ML estimates for materials that may not exist:

CaFe2O4-type CaCo2O4, hydrogen interstitial defect by ML-r²SCAN with HSE06 band edges (remark: further charges may be stable) => transition level ε(+/0) measured from the VBM 2.08 eV
Ni3B in contact with AlN(10-10) by ML-r²SCAN with HSE06 band edges (remark: this method failed a lab check) => Schottky barrier Φn 2.80 eV
melt-quenched amorphous S-As-Si (28 at.% As and 21 at.% Si, balance S) by ML-r²SCAN+D3 (remark: a learned potential made the glass) => formation energy -0.36 eV/atom
Ag1 Ni1 Y1 [Pnma] by ML-r2SCAN meta-GGA => bulk modulus K 94 GPa
O5 Pa1 Sb1 [Pmma], Sb/Pa site exchange, charge: 0 by ML-r2SCAN meta-GGA => site-exchange energy for two neighboring atoms 1.40 eV
Cu4 Ga1 Y1 [F-43m] by ML-r2SCAN meta-GGA => G-modulus 54 GPa
Cu(111) [Fm-3m]/SrSi6N8(010) [Imm2] by ML-r²SCAN+rVV10 with HSE06 band edges (remark: this method failed a lab check) => Schottky barrier Φn 2.62 eV
Bi1 Ca4 N2 Se1 [P-6m2] by ML-r2SCAN meta-GGA => E_f -1.30 eV/atom
melt-quenched amorphous Si-O-Cu-H (13 at.% O, 9 at.% Cu and 8 at.% H, balance Si, density 2.040 g/cm³) by ML-r²SCAN+rVV10 (remark: a learned potential made the glass) => elastic modulus 82 GPa
P4/mmm CoPt(001) on I4/mmm Sr4As2O(001) by ML-r²SCAN+rVV10 (remark: this method failed a lab check) => separation work 1.60 J m⁻²
CrB2 [P6/mmm] by ML-r²SCAN, quasi-harmonic to first order => r²SCAN orientation-averaged coefficient of linear thermal expansion at room temperature 6.5 ppm/K
amorphous S27Sb12Sn7Te54 by ML-r2SCAN meta-GGA (remark: a learned potential made the glass) => low-frequency dielectric constant 31.9
Tl2TiF6 [Fm-3m] by ML-HSE06 hybrid DFT => optical permittivity ε_opt 2.77
Bi1 Mo6 O22 Y1 [P2_1], (011) facet by ML-r2SCAN meta-GGA => surface formation energy 0.39 J m⁻²
Cr1 Y3 [Pmmm], (100) facet by ML-r2SCAN meta-GGA => surface formation energy 1.06 J m⁻²
melt-quenched amorphous Se-Sb-As (18 at.% Sb and 17 at.% As, balance Se) by ML-r²SCAN+D3 (remark: a learned potential made the glass) => predicted Eg excluding tail states 1.39 eV